Calculated results with some random noise added

formula  symmetry  case  method  remark  result
HfO2  P21/c  N migration by the interstitial mechanism, monoclinic, charge -3  approximate HSE06 hybrid DFT  The r2SCAN search in 96 sites also met a path whose top is at only about 1.3 eV  migration barrier (within the (1 0 0) plane) 2.37 eV
monoclinic gallium sesquioxide  -  complex formed by S replacing O and a H interstitial defect  approximate HSE06 hybrid DFT  -  binding energy (positive if they attract) (Fermi level at the conduction band's bottom) 0.15 eV
zinc monoxide (ZnO)  -  complex formed by N replacing O and a Li interstitial defect  approximate HSE06 hybrid DFT  -  binding energy (positive if they attract) (between neutral defects) 1.71 eV
gallium mononitride (GaN)  -  complex formed by As replacing N and Li replacing Ga  approximate HSE06 hybrid DFT  As_N–Li_Ga can rearrange into a lower defect  binding energy (positive if they attract) (Fermi level at the conduction band's bottom) 0.5 eV